monoclinic TiBr4 / ML-r2SCAN+rVV10 / electron effective mass: 12.8 m0
D03 LaMg3(100)/tetragonal lanthanum copper oxysulfide (001) interface / ML-r2SCAN+rVV10 with HSE06 band edges (remark: this method failed a lab check) / Φ_Bn: 1.21 eV
TlGaCaH2 (P4mm) / ML-r2SCAN meta-GGA / E_f: -0.31 eV/atom
Tl7Sc9O24 (P-1), (-311) surface / ML-r2SCAN meta-GGA / surface energy: 0.91 J m⁻²
C15H21NO3 (P2_1) / ML-HSE06 hybrid DFT / predicted energy gap: 4.95 eV
CuTbTe2 (P3m1) / ML-r2SCAN, averaged at 300 K, over all directions / average hole effective mass: 0.39 m0
Ta5Nb2Ti5 (C2/m) / ML-r2SCAN meta-GGA / free-carrier plasma frequency: 3.47 eV
YInTe (I41md) / ML-r2SCAN meta-GGA / E_f: -1.00 eV/atom